Machine-learning estimates, not calculations

At the estimated r2SCAN+rVV10 level, a film of Fm-3m Au(100) on Pm-3n Cr3Si(100) shows an interface separation energy of 3 J/m2.